Neural-network predictions

Gd3Pt [Pnma]; ML-r²SCAN+rVV10; 450 nm reflectance: 45 %
VO(AsO4) [P42/mbc]; ML-r²SCAN+rVV10; estimated derivative of the smallest direct gap with respect to ln V: -0.3 eV